Estimated by a model fitted to DFT

Ge, Ga_Ge + V_Ge complex in charge state -1, diamond-cubic
functional: estimated HSE06
rate-limiting migration barrier: 1.08 eV

rock-salt MgO, diffusing Co interstitials [+3]
functional: estimated r2SCAN
migration enthalpy: 0.93 eV

WS2, Ge interstitial carrying total charge 0, bulk 2H
functional: surrogate HSE06
migration barrier: 1.1 eV

In2O3 (space group Ia-3), Ga migration by the vacancy mechanism, bixbyite, on In's site, paired with a vacancy of In, charge -3
functional: ML-r2SCAN
kinetic barrier to long-range diffusion: 2.13 eV

GaP (space group F-43m), interstitial Ta in charge state +3, zinc-blende
functional: ML-predicted HSE06
kinetic barrier to long-range diffusion: 1.82 eV

SiC (space group F-43m), S migration by the vacancy mechanism, 3C, on C's site, paired with a vacancy of C, charge -1
functional: estimated r2SCAN
rate-limiting migration barrier: 3.8 eV

BAs, Ca on the B site paired with a B vacancy with charge -4, zinc-blende
functional: estimated HSE06
migration barrier: 3.94 eV

BeO (space group P63mc), Be-site Nb with an adjacent Be vacancy in the -2 charge state, wurtzite
functional: estimated r2SCAN
activation energy for migration: 2.48 eV

Al2O3, mobile interstitial Si carrying total charge +2, corundum
functional: ML-r2SCAN
migration barrier: 2.45 eV

TiO2, Se_O–V_O pair in the 0 charge state, anatase
functional: ML-predicted r2SCAN
migration barrier: 2.75 eV

zinc-blende AlAs, Ta on Al moving with a neighbouring V_Al, q = -4
functional: ML-predicted HSE06
migration energy: 2.22 eV

SrTiO3, N interstitial in charge state +1, tetragonal
functional: surrogate r2SCAN
activation energy for migration: 1.1 eV